Sr7HgNb8F48 (Cm) was studied in ML-HSE, where its predicted electronic band gap equals 1.71 eV.

Within ML-r²SCAN+rVV10, the ML SnSe2/Sb(0001) interface is found to have an energy per unit area to separate the interface into unrelaxed slabs of 0.30 J/m^2.

Within ML-r²SCAN, CaF4 (P2_1/m) is found to have an electron effective mass of 3.4 m0.

Within ML-r²SCAN, Mg2V2O7 (P-1) (remark: without LO-TO splitting) is found to have a highest-frequency Γ mode without LO–TO splitting of 980 cm⁻¹.